Estimates, from a fitted model

For each compound: ML-estimated thermal conductivity λ [W/(m K)]; ML-estimated Debye temperature [K]
SeF2 | 1.59 178
LiNdSTe | 1.50 239
terbium sesquiselenide (Tb2Se3) | 1.36 239
KCu | 41.9 152
monoclinic Nb2PtTe6 (C2/m, #12) | 4.55 172
Br10Ni15O34Re12 | 4.56 265
Na7Li2Pr2Sb5 | 1.27 251
cubic KBiTe2 (Fm-3m, #225) | 0.74 165
sodium metaantimonite (NaSbO2) | 2.82 287
KTe2Cl5 | 0.77 152
H2Se0.05S0.95O4 | 1.59 284
Cd0.1Zn0.9Se | 5.2 262
CsRb5Te3 | 0.94 113
Ti2SAs5 | 3.89 400
SiTePtO6 | 8.0 437
PrOSbSe2 | 1.44 213